Properties predicted by machine learning (not first-principles results).

At the ML-r²SCAN+rVV10 shifted to the HSE06 gap level, C11H17Cl2InN4OS (space group #2) shows a direct optical absorption onset E_onset at 10 μm⁻¹ of 3.95 eV.